Machine-learning estimates, not calculations

formula & symmetry & case & theory & result \\
\hline
HfO2 & Pca21 & Zr on Hf's site next to interstitial Be & estimated HSE06 & binding energy (positive if they attract) (Zr_Hf(0) + Be_i(0) → Zr_Hf–Be_i(0)) 0.1 eV \\
diamond cubic Si & Fd-3m & interstitial N next to interstitial Si & ML-HSE06 & binding energy (positive if they attract) (N_i(-1) + Si_i(0) → N_i–Si_i(-1)) 2.8 eV \\